Throughout this document, values are a machine-learned model's estimates of what the named functional would produce, not calculations or measurements. Some random noise has been added.

For the best-site segregation energy of the Ti interstitial at the boundary between Si(001) and a film of ZrOs (remark: an idealized interface), surrogate r2SCAN yields -1.2 eV.
Using surrogate HSE06, we find that the interstitial-to-cluster binding energy for an interstitial Li atom attached to a vacant site bordered by two C in substitutional positions in germanium (remark: all defects neutral) is 3.0 eV.
The pair stabilization energy (energy saved by combining two neutral defects into a neutral complex) that surrogate HSE06 assigns to a complex of an interstitial Pt atom and Sb on a host lattice site at nearest-neighbour separation in Ge is 0.27 eV.
We consider a vacancy on the W sublattice directly beside P at a site normally held by S in monolayer WS2, for which the surrogate HSE06 association energy (energy released on pairing, with all species neutral) is 0.98 eV.
Entry for molybdenum disilicide-type MoSi2(101) covered first with C at 0.67 monolayer coverage and then with Bi(0001) (remark: this method has passed no lab check, and failed one on pairs that react): surrogate r2SCAN+rVV10 separation energy per unit area (after relaxation, impurity kept on the side that minimizes the energy) = about 0.93 J/m².
Surrogate HSE06 trap binding energy (last interstitial only, all species neutral, positive if trapped) for Cu at an interstitial site trapped by a cluster of two S substituted next to a vacancy in Si (Fd-3m): 2.7 eV.
At the surrogate HSE06 level, the defect-pair binding energy for an extra Ta atom between lattice sites and the C_i defect side by side in rutile GeO2 (remark: all defects neutral) is 1.5 eV.
If surrogate r2SCAN+rVV10 is used for an interface holding S at a dose of 4.6e14 cm^-2 between W(110) and HfN(110) (rock salt structure) (remark: this method has passed no lab check, and failed one on pairs that react), the resulting impurity-modified work of separation is 2.51 J/m².
The surrogate HSE06 result for the pairwise binding energy of the nearest-neighbour pair of W at a site normally held by Ga and the V_As defect in zinc-blende GaAs (remark: all defects neutral) is 0.5 eV.
For Te at a site normally held by O as a nearest neighbour of S substituting for O in TiO2 (I41/amd), we find the surrogate HSE06 defect-pair binding energy (all species neutral, positive for attraction) to be 1.06 eV.
Based on surrogate r2SCAN+rVV10, the relaxed separation work (lower of the values for leaving the impurity on the film or on the substrate) for W(110)/TiC(110) (rock salt structure) with 3.2 atoms/nm² of F between film and substrate (remark: this method has passed no lab check, and failed one on pairs that react) is estimated at 2.98 J/m2.
The table lists the surrogate HSE06 binding energy (neutral pair relative to its separate neutral parts, positive if bound) for a complex of Co at a site normally held by Ga and Br at a site normally held by As at nearest-neighbour separation in In0.5Ga0.5As, with In and Ga in alternate (001) planes (the real alloy is mostly random) as about 0.4 eV.
This section concerns the V_Cd defect and a single Ru interstitial on neighbouring sites in zinc-blende CdTe, whose neutral-pair binding energy (positive when the pair is more stable than its separate neutral parts) in surrogate HSE06 is 3.1 eV.
If surrogate r2SCAN is used for the Ni3Ge/Si(111) interface with the Pd_i defect (remark: an idealized interface), the resulting segregation energy (energy change on moving the dopant from inside the semiconductor to its most stable interface site) is -1.6 eV.
Using surrogate HSE06, we find that the neutral binding energy (referenced to the two isolated neutral defects, positive if pairing is favoured) for an extra vanadium atom between lattice sites adjacent to substitutional Ti in silicon is 1.9 eV.
The pair stabilization energy (energy saved by combining two neutral defects into a neutral complex) obtained with surrogate HSE06 for the 1NN complex of Ca substituting for Mo with Zr occupying one Mo site in monolayer MoS2 is about 0.55 eV.
As for the SrSi/Ge(001) interface with a single Hf interstitial (remark: an idealized interface), the segregation energy (negative when the best interface site is more stable than a site inside the semiconductor) with surrogate r2SCAN comes out at -2.34 eV.
